Calculated results with some random noise added

Crystal	Symmetry	System	Functional	Remark	Result
polar orthorhombic HfO2	-	H interstitial beside substitutional Mg on the Hf sublattice	approximate HSE06	the host may rearrange around Mg_Hf–H_i(+2); a lower state of Mg_Hf–H_i(+2) may be missing; the host may rearrange around Mg_Hf(+1)	binding energy (positive if they attract) (Mg_Hf(+1) + H_i(+1) → Mg_Hf–H_i(+2)) 0.49 eV
wurtzite GaN	-	As atom occupying a N site paired with Zn on the Ga site	approximate HSE06	As_N–Zn_Ga can rearrange into a lower defect	binding energy of the complex formed via As_N(+1) + Zn_Ga(-1) → As_N–Zn_Ga(0) 1.23 eV
α-Al2O3	-	interstitial H next to interstitial O	approximate HSE06	the host may rearrange around H_i–O_i(-3)	fixed-charge binding energy (q = -3) -0.15 eV
bixbyite Y2O3	-	complex of the Zr_Y substitutional defect and substitutional Zr on the Y site at nearest-neighbour separation	approximate HSE06	-	association energy for Zr_Y(-1) + Zr_Y(-1) → Zr_Y–Zr_Y(-2) -0.25 eV
alpha-quartz SiO2	P3221	As at a Si site paired with a missing Si atom	approximate HSE06	As_Si–v_Si(-5) can rearrange into a lower defect; the host may rearrange around As_Si–v_Si(-5); As_Si–v_Si(-5) may not be converged; v_Si(-4) may not be converged	binding energy for As_Si(-1) + v_Si(-4) → As_Si–v_Si(-5) -1.05 eV
β-Si3N4	-	C_N-Ti_Si pair	approximate HSE06	-	binding energy (positive if they attract) (C_N(-1) + Ti_Si(0) → C_N–Ti_Si(-1)) 0.58 eV